Approximate values from a learned model for known or invented materials (not calculations).

ML-r2SCAN meta-GGA gives Zn$_{3}$SiSe$_{4}$ (space group P-43m) an estimated change in band gap per unit volumetric strain of -1.0 eV. ML-r²SCAN+U gives Ba$_{5}$Mo$_{5}$O$_{14}$ (space group C2/m) an estimated change in band gap per unit volumetric strain of 1.4 eV. ML-r2SCAN meta-GGA gives SrCaY2Se3O2 (space group C2/m) an estimated change in band gap per unit volumetric strain of 2.2 eV. ML-r2SCAN meta-GGA predicts that BaSnZr$_{3}$O$_{9}$ (space group P1) has an estimated change in band gap per unit volumetric strain of -3.4 eV. ML-r²SCAN+U predicts that BiTaO4 (space group Pnc2) has an estimated change in band gap per unit volumetric strain of 3.1 eV. ML-r2SCAN meta-GGA gives CdInIO$_{6}$ (space group P-31c) an estimated change in band gap per unit volumetric strain of -4.6 eV. ML-r²SCAN+rVV10 predicts that MnS$_{10}$O$_{2}$Cl$_{8}$H$_{8}$ (space group P-1) has an estimated change in band gap per unit volumetric strain of 0.6 eV. ML-r²SCAN+U predicts that K$_{2}$NaMnO$_{4}$ (space group P2$_{1}$/m) has an estimated change in band gap per unit volumetric strain of -0.1 eV.